Estimated by a model fitted to DFT

Al₃Sc(111)/HfSiO₄(101) by ML-predicted r2SCAN+rVV10 (remark: this method failed a lab check: a work of adhesion's change between two substrates) => work of separation W_sep 1.54 J m⁻²
Ti₂AlN(0001) (P6₃/mmc)/Co₂FeAl(111) (Fm3̄m) junction by ML-predicted r2SCAN+rVV10 => work of separation W_sep 4.91 J m⁻²
BaF₂(110) (Fm3̄m)/CeO₂(110) (Fm3̄m) junction by ML-predicted r2SCAN+rVV10 => work of separation W_sep 0.75 J m⁻²
TaGe₂(0001) (P6₂22)/GeSb₂Te₄(0001) (R3̄m) junction by ML-predicted r2SCAN+rVV10 (remark: this method failed a lab check: work of separation) => work of separation W_sep 1.05 J m⁻²
P63/mmc Be(10-10) on Pnma Ir2Si(100) by ML-predicted r2SCAN+rVV10 => work of separation W_sep 5 J m⁻²
Fm-3m NdTe(100) on I4/mmm Gd2BiO2(001) by ML-predicted r2SCAN+rVV10 => work of separation W_sep 1.72 J m⁻²
ZnGa₂O₄(100) (Fd3̄m)/NiO(100) (Fm3̄m) junction by ML-predicted r2SCAN+rVV10 => work of separation W_sep 1.39 J m⁻²
Fm-3m Ir(100) on I41/amd YSi2(101) by ML-predicted r2SCAN+rVV10 => work of separation W_sep 4.94 J m⁻²
Pnma IrSi(011) on R-3m TlSbTe2(11-20) by ML-predicted r2SCAN+rVV10 (remark: this method failed a lab check: work of separation) => work of separation W_sep 1.07 J m⁻²
Ti₂GaC(0001) (P6₃/mmc)/TaIr₃(111) (Pm3̄m) junction by ML-predicted r2SCAN+rVV10 => work of separation W_sep 5.46 J m⁻²
Hf(0001) on HfO2(001) (baddeleyite structure) by ML-predicted r2SCAN+rVV10 (remark: this method failed a lab check: a work of adhesion's change between two substrates) => work of separation W_sep 2.63 J m⁻²
Sr₂PdO₃(001) (Immm)/CaF₂(110) (Fm3̄m) junction by ML-predicted r2SCAN+rVV10 => work of separation W_sep 1.26 J m⁻²
I4/mcm Ni2B(110) on Pm-3m NiAl(110) by ML-predicted r2SCAN+rVV10 => work of separation W_sep 3.99 J m⁻²
Nb₃Te(100) (Pm3̄n)/Ca₃BN₃(110) (P4/mmm) junction by ML-predicted r2SCAN+rVV10 (remark: this method failed a lab check: work of separation) => work of separation W_sep 2.15 J m⁻²
P63mc ZnO(0001)B on Fd-3m C(111) by ML-predicted r2SCAN+rVV10 => work of separation W_sep 3.87 J m⁻²
Mg(0001)/B-terminated TiB₂(0001) by ML-predicted r2SCAN+rVV10 (remark: this method has passed no lab check, and failed one on pairs that react) => work of separation W_sep 3.72 J m⁻²
NiSi(111) (Pnma)/HgI₂(001) (P4₂/nmc) junction by ML-predicted r2SCAN+rVV10 (remark: this method failed a lab check: work of separation) => work of separation W_sep 0.97 J m⁻²
ZrGe(110) (Pnma)/CaHBr(001) (P4/nmm) junction by ML-predicted r2SCAN+rVV10 (remark: this method failed a lab check: work of separation) => work of separation W_sep 0.3 J m⁻²
In(110) (I4/mmm)/BaZrO₃(110) (Pm3̄m) junction by ML-predicted r2SCAN+rVV10 (remark: this method failed a lab check: work of separation) => work of separation W_sep 0.75 J m⁻²
CsAu(110) (Pm3̄m)/OsSb₂(010) (Pnnm) junction by ML-predicted r2SCAN+rVV10 => work of separation W_sep 0.78 J m⁻²
P-6m2 ZrTe(10-11) on P6222 TaGe2(10-11) by ML-predicted r2SCAN+rVV10 => work of separation W_sep 2.49 J m⁻²
Hf₅Ge₃(101̄0) (P6₃/mcm)/ZrB₂(101̄1) (P6/mmm) junction by ML-predicted r2SCAN+rVV10 => work of separation W_sep 4.2 J m⁻²
Mg(101̄1) (P6₃/mmc)/SrO(100) (Fm3̄m) junction by ML-predicted r2SCAN+rVV10 (remark: this method failed a lab check: work of separation) => work of separation W_sep 0.65 J m⁻²
Lu(0001) (P6₃/mmc)/CaZn₂As₂(0001) (P3̄m1) junction by ML-predicted r2SCAN+rVV10 (remark: this method failed a lab check: work of separation) => work of separation W_sep 2.3 J m⁻²
Pnma Cr3C2(001) on R-3c Ni3C(11-23) by ML-predicted r2SCAN+rVV10 => work of separation W_sep 4.91 J m⁻²
Cr₅B₃(001) (I4/mcm)/NbIr₃(100) (Pm3̄m) junction by ML-predicted r2SCAN+rVV10 => work of separation W_sep 6.62 J m⁻²
CuRhO₂(011̄2) (R3̄m)/RbN₃(001) (I4/mcm) junction by ML-predicted r2SCAN+rVV10 => work of separation W_sep 0.95 J m⁻²
CoGe(100) (C2/m)/SrH₂(100) (Pnma) junction by ML-predicted r2SCAN+rVV10 (remark: this method failed a lab check: work of separation) => work of separation W_sep 1.43 J m⁻²
HfB₁₂(100) (Fm3̄m)/TiAl₃(112) (I4/mmm) junction by ML-predicted r2SCAN+rVV10 => work of separation W_sep 3.94 J m⁻²
LaMg₃(110) (Fm3̄m)/TiO₂(101) (I4₁/amd) junction by ML-predicted r2SCAN+rVV10 (remark: this method failed a lab check: work of separation) => work of separation W_sep 1.62 J m⁻²
CuZn(110)/NaTaO₃(010) by ML-predicted r2SCAN+rVV10 (remark: this method failed a lab check: a work of adhesion's change between two substrates) => work of separation W_sep 0.62 J m⁻²
YMg(110) (Pm3̄m)/ScSe(100) (Fm3̄m) junction by ML-predicted r2SCAN+rVV10 => work of separation W_sep 1.35 J m⁻²